Properties predicted by machine learning for real and hypothetical materials (not simulated directly):

1L-MoTe2 supported on CuZn(110) was studied in ML-r²SCAN+rVV10, where its unrelaxed interfacial cleavage energy equals 0.70 J/m^2.
1L-WS2 supported on VS2 was studied in ML-r²SCAN+rVV10, where its unrelaxed interfacial cleavage energy equals 0.32 J/m^2.
1L-MoTe2 supported on RuAl(110) was studied in ML-r²SCAN+rVV10, where its unrelaxed interfacial cleavage energy equals 1.53 J/m^2.
1L-InSe supported on ZrN(100) was studied in ML-r²SCAN+rVV10, where its unrelaxed interfacial cleavage energy equals 1.70 J/m^2.